Properties predicted by machine learning for possibly hypothetical materials

Within ML-r2SCAN+rVV10 with HSE06 band edges, cubic C(110) covered by cubic HoTe(100), lattice match 2 (remark: this method failed a lab check; 4f levels left out) is found to have an electron barrier of 4.2 eV.
Within ML-r2SCAN+rVV10 with HSE06 band edges, I-43d Y2C3(100) on F-43m BeTe(110) (remark: this method failed a lab check) is found to have an electron barrier of 1.2 eV.